Machine-learning estimates, not calculations

| Formula | Method | Remark | W_sep [J m⁻²] |
|---|---|---|---|
| hexagonal LiO (101̄2) deposited on layered antiperovskite Na₄OI₂ (001) | estimated r2SCAN+rVV10 | - | 0.76 |
| tetragonal MoSi₂ (001) deposited on cubic ZrN (100) | estimated r2SCAN+rVV10 | - | 3.06 |
| orthorhombic IrGe (011) deposited on rhombohedral Sr₃P₂O₈ (011̄2) | estimated r2SCAN+rVV10 | this method failed a lab check: work of separation | 1.07 |
| cubic BP (110) deposited on rhombohedral ScBO₃ (101̄1) | estimated r2SCAN+rVV10 | - | 0.42 |
| WC-type MoP (101̄0) deposited on orthorhombic Ca₃SiO (100) | estimated r2SCAN+rVV10 | this method failed a lab check: work of separation | 1.74 |
| trigonal IrGe₄ (101̄1) deposited on A15 Cr₃Si (100) | estimated r2SCAN+rVV10 | - | 3.44 |
| Pnma Sr2Sn(001) on Immm Sr2PdO3(001) | estimated r2SCAN+rVV10 | - | 0.87 |
| P63/mmc LiO(10-10) on R-3m Sb2Te2Se(0001) | estimated r2SCAN+rVV10 | - | 0.24 |
| tetragonal W₂B (001) deposited on cubic NaBr (100) | estimated r2SCAN+rVV10 | this method failed a lab check: work of separation | 0.53 |
| antifluorite Ir₂P (110) deposited on chalcopyrite MgGeP₂ (100) | estimated r2SCAN+rVV10 | this method failed a lab check: work of separation | 2.48 |
| PbFCl-type NdSF (001) deposited on tetragonal AlInAs₂ (001) [zincblende (100)] | estimated r2SCAN+rVV10 | - | 0.46 |
| paraelectric BaAl₂O₄ (0001) deposited on cubic InAs (111)A | estimated r2SCAN+rVV10 | - | 0.99 |